Predictions of a model fitted to DFT for real and hypothetical materials.

With ML-HSE06, we obtain for a (20-1) slab of Mn5Zn2Ni3O15 (C2/m) (from the bulk band edges) a valence band maximum below the vacuum level of 6.64 eV.
With ML-r2SCAN, we obtain for the (11-21) surface of Ca3Al3SbSi2O14 (P321) (from the bulk band edges) a valence band maximum below the vacuum level of 7.66 eV.
Calculations on the (010) surface of CrSbS3 (Pnma) (from the bulk band edges) with ML-HSE06 yield a valence band maximum below the vacuum level of 5.77 eV.
Calculations on a (201) slab of Ba2NiF6 (Cmce) (from the bulk band edges) with ML-HSE06 yield a valence band maximum below the vacuum level of 7.93 eV.
Calculations on a (001) slab of Rb2La2Ta2O9 (P4/mmm) (from the bulk band edges) with ML-r2SCAN yield a valence band maximum below the vacuum level of 4.15 eV.
Calculations on a (121) slab of RuOBr2 (Immm) (from the bulk band edges) with ML-HSE06 yield a valence band maximum below the vacuum level of 6.47 eV.
With ML-r2SCAN+rVV10, we obtain for the (100) surface of Ca2P7Cl (P21/m) (from the bulk band edges) a valence band maximum below the vacuum level of 4.98 eV.
Calculations on a (101) slab of CaNb2Te6 (Pbcn) (from the bulk band edges) with ML-r2SCAN yield a valence band maximum below the vacuum level of 5.02 eV.
Calculations on a (10-14) slab of ZnNi4O8 (R-3m) (from the bulk band edges) with ML-r2SCAN+U yield a valence band maximum below the vacuum level of 6.65 eV.
With ML-r2SCAN, we obtain for a (010) slab of Tb2Si2O7 (Pnma) (from the bulk band edges) (remark: 4f levels left out) a valence band maximum below the vacuum level of 4.92 eV.
Calculations on a (001) slab of NiCuP2O7 (P21/c) (from the bulk band edges) with ML-HSE06 yield a valence band maximum below the vacuum level of 8.77 eV.
With ML-r2SCAN+U, we obtain for the (001) surface of Co2V2O5(TeO3)2 (P21/m) (from the bulk band edges) a valence band maximum below the vacuum level of 5.95 eV.
Calculations on a (001) slab of Co2TiO5 (Cmcm) (from the bulk band edges) with ML-r2SCAN+U yield a valence band maximum below the vacuum level of 5.95 eV.
With ML-r2SCAN+rVV10, we obtain for the (010) surface of Mg2InAgMo3S10 (Cm) (from the bulk band edges) a valence band maximum below the vacuum level of 5.42 eV.
Calculations on a (001) slab of CsSO2F (P21/m) (from the bulk band edges) with ML-r2SCAN yield a valence band maximum below the vacuum level of 6.26 eV.
With ML-HSE06, we obtain for a (331) slab of CdGa2O4 (Fd-3m) (from the bulk band edges) a valence band maximum below the vacuum level of 7.23 eV.